# Surrogate-model predictions for possibly hypothetical materials (not first-principles results)

Compound & Method & Remark & Threshold shift [V] \\
\hline
amorphous SiO2/HfO2 with an oxide layer of 75% Yb and 25% Ca & ML-DFT-r2SCAN & a learned potential made the glass; this method failed a lab check; the HfO2 is largely crystalline & -0.439 \\